Neural-network predictions for real and hypothetical materials

ML-r2SCAN+rVV10 with HSE06 band edges predicts that P41212 TeO2(101) on P63mc BeO(10-10), fit 2 has a band offset VBM(TeO₂) − VBM(BeO) of 0.80 eV.